Estimates for ideal, clean interfaces

ML-r²SCAN+rVV10 gives Pm3̄m BaSnO₃(100) covered by Cmcm YGe(010) (remark: this method failed a lab check: work of separation) a work of interfacial separation of 3.1 J m-2.
ML-r²SCAN+rVV10 predicts that R-3 MnTiO3(0001) on C2/c ZnSiO3(100) has a work of interfacial separation of 2 J m-2.
ML-r²SCAN+rVV10 predicts that Pm-3m AuZn(111) on P-3m1 Sc2C(0001) has a work of interfacial separation of 3.1 J m-2.
ML-r²SCAN+rVV10 predicts that the Ta-terminated Ta₂AlC(0001)–CuPd(110) interface (remark: this method has passed no lab check, and failed one on pairs that react) has a work of separation (WoS) of 4.8 J m-2.
ML-r²SCAN+rVV10 predicts that F4̄3m BAs(110) covered by P4₂/mmc PtS(101) has a work of interfacial separation of 1.6 J m-2.
ML-r²SCAN+rVV10 gives P6₃mc CdBr₂(0001) [4H polytype] covered by P3̄m1 La₂O₂Se(0001) a work of interfacial separation of 0.4 J m-2.
ML-r²SCAN+rVV10 gives Pm3̄m Ni₃Si(100) covered by Imma BaAg₂(011) a work of interfacial separation of 2.4 J m-2.
ML-r²SCAN+rVV10 predicts that P6₃/mmc Co(101̄1) covered by Pm3̄m TaIr₃(100) has a work of interfacial separation of 5.2 J m-2.